Estimates from a network trained on simulations for real and hypothetical materials (not simulated directly):

Q: What does ML-DFT-HSE06 give for S on the N site in trigonal SrMg₂N₂ (P-3m1) (remark: further charges may be stable)?
A: The transition level above valence band (+1/0) is 2.97 eV.

Task: estimate the ML-DFT-r2SCAN result for In and Pd on each other's sites in PdIn3 (Pm-3m) (charge: 0).
Answer: energy to exchange two nearby atoms 1.16 eV

Q: What does ML-DFT-r2SCAN give for a neutral N vacancy in Ti3CrP3N3 (Cmc21) (N-rich)?
A: The formation energy is 2.08 eV.

Task: estimate the ML-DFT-r2SCAN result for TiC on BeTe(001).
Answer: interface energy 0.67 J/m²